ML-DFT-r2SCAN gives KY(PO₄)F (space group C2/m, monoclinic) a DOS effective mass m_d* of the conduction band of 0.6 m_e.
ML-DFT-r2SCAN gives Ba2Pd6PtGe (space group C2/m) a width of the photon-energy range with hyperbolic dispersion of 0.00 eV.
ML-DFT-r2SCAN predicts that Mg₄Au₂Co (space group R3̄m, rhombohedral) has a mean atomic volume of 18 Å³/atom.
ML-r2SCAN+rVV10 gives Zr₆AgBi₂ (space group P6̄2m, hexagonal) an elastic constant C13 of 77 GPa.